Estimated by a model fitted to DFT

ML-predicted r²SCAN run on 4H-SiC, silicon-vacancy-assisted migration of silicon-site hydrogen, charge state +1 finished: migration barrier = 4.1 eV
ML-predicted r²SCAN run on GaAs, oxygen interstitial migration, charge state -2 finished: migration barrier = 1.74 eV
ML-predicted HSE run on Sc2O3 (Ia-3), F migration by the vacancy mechanism, bixbyite, on O's site, paired with a vacancy of O, charge +1 finished: migration barrier = 2.35 eV
ML-r²SCAN run on β-Ga2O3, vanadium interstitial migration, charge state +2 finished: migration barrier = 0.85 eV
surrogate r²SCAN run on diamond-cubic C, carbon-vacancy-assisted migration of carbon-site antimony, charge state 0 finished: migration barrier = 10.3 eV
ML-estimated HSE run on monoclinic HfO2, vanadium interstitial migration, charge state +3 finished: migration barrier = 2.59 eV
ML-r²SCAN run on zinc blende BAs, boron-vacancy-assisted migration of boron-site lanthanum, charge state -1 finished: migration barrier = 3.88 eV
ML-predicted HSE run on InP (F-43m), Sc migration by the interstitial mechanism, zinc-blende, charge +1 finished: migration barrier = 1.25 eV
ML-predicted r²SCAN run on garnet Y3Al5O12, nitrogen interstitial migration, charge state -3 finished: migration barrier = 1.37 eV
ML-estimated r²SCAN run on Rh, rhodium-vacancy-assisted migration of rhodium-site hydrogen finished: migration barrier = 0.8 eV
estimated r²SCAN run on rock salt TiC, fluorine interstitial migration finished: migration barrier = 2.74 eV
estimated r²SCAN run on CdTe, cadmium-vacancy-assisted migration of cadmium-site molybdenum, charge state -2 finished: migration barrier = 1.38 eV
surrogate r²SCAN run on GaSb, palladium interstitial migration, charge state 0 finished: migration barrier = 0.26 eV
ML-estimated r²SCAN run on ZnTe (F-43m), Sn migration by the interstitial mechanism, zinc-blende, charge +4 finished: migration barrier = 1.52 eV
surrogate r²SCAN run on Si2N2O (Cmc21), C migration by the interstitial mechanism, orthorhombic, charge 0 finished: migration barrier = 1.23 eV
ML-estimated HSE run on orthorhombic YF3, copper interstitial migration, charge state 0 finished: migration barrier = 0.69 eV
surrogate r²SCAN run on TiN, nitrogen-vacancy-assisted migration of nitrogen-site gallium finished: migration barrier = 3.45 eV
ML-predicted r²SCAN run on Ir, iridium-vacancy-assisted migration of iridium-site bromine finished: migration barrier = 1.99 eV
ML-r²SCAN run on Pt, platinum-vacancy-assisted migration of platinum-site chromium finished: migration barrier = 1.24 eV
surrogate HSE run on wurtzite BeO, molybdenum interstitial migration, charge state +4 finished: migration barrier = 2.62 eV
ML-r²SCAN run on Ge, germanium-vacancy-assisted migration of germanium-site manganese, charge state +2 finished: migration barrier = 1.08 eV
ML-estimated r²SCAN run on Cu2O (Pn-3m), Ti migration by the interstitial mechanism, cuprite, charge +1 finished: migration barrier = 0.92 eV
surrogate r²SCAN run on bixbyite Y2O3, yttrium-vacancy-assisted migration of yttrium-site tungsten, charge state -2 finished: migration barrier = 3.16 eV
surrogate r²SCAN run on rutile TiO2, yttrium interstitial migration, charge state +3 finished: migration barrier = 1.46 eV